Rough figures, taken from calculations and perturbed at random

1. InGaZnO4 (space group P2/m), nitrogen atom occupying an oxygen site, an ordered alloy: approximate HSE06 (remark: N_O(+4) may not be converged) +4/0 level relative to the VBM 1.35 eV
2. HfZrO4 (space group Pc), complex of substitutional La on the Zr sublattice and N on the O site, an ordered alloy: approximate HSE06 ε(+2/+1) − E_V 1.53 eV
3. wurtzite GaN (space group P63mc), first-neighbour pair formed by Ca substituting for Ga and a vacancy on the Ga sublattice: approximate HSE06 (remark: Ca_Ga–v_Ga(+1) can rearrange into a lower defect; the host may rearrange around Ca_Ga–v_Ga(+1); the host may rearrange around Ca_Ga–v_Ga(0); Ca_Ga–v_Ga can rearrange into a lower defect) transition level for +1/0 relative to the VBM 0.71 eV
4. monoclinic HfO2, first-neighbour pair formed by the Hf vacancy and Li at an interstitial site: approximate HSE06 (remark: the host may rearrange around v_Hf–Li_i(+2); a lower state of v_Hf–Li_i(+2) may be missing; the host may rearrange around v_Hf–Li_i(+1)) transition level above valence band (+2/+1) -0.08 eV
5. θ-Al2O3, V_Al-V_O pair: approximate HSE06 transition level above valence band (+2/+1) 0.2 eV
6. monoclinic ZrO2 (space group P21/c), complex of substitutional Ta on the Zr sublattice and a H atom at an interstitial site: approximate HSE06 location of ε(0/-1) above the valence band edge 4.56 eV
7. α-quartz SiO2, vacant Si site next to one Sn atom in place of a host Si atom: approximate HSE06 (remark: Sn_Si–v_Si(-2) can rearrange into a lower defect; Sn_Si–v_Si(-2) may not be converged; Sn_Si–v_Si(-4) may not be converged; Sn_Si–v_Si can rearrange into a lower defect) thermodynamic charge transition level (-2/-4) from the valence band 5.45 eV